Estimates for ideal, clean interfaces

ML-predicted r2SCAN+rVV10 predicts that P-6m2 TaN(10-10) on P-3m1 Ti2O(01-11) has an interfacial work of separation of 3.6 J/m^2.